| formula | method | remark | conduction band step from Zn<sub>0.375</sub>Cd<sub>0.625</sub>Se to MgS<sub>0.8125</sub>Se<sub>0.1875</sub> [eV] |
|---|---|---|---|
| junction between ZnCdSe (37.5% Zn) and MgSSe (18.75% Se) grown on GaP(001) | ML-HSE06+SOC | this method failed a lab check | 0.94 |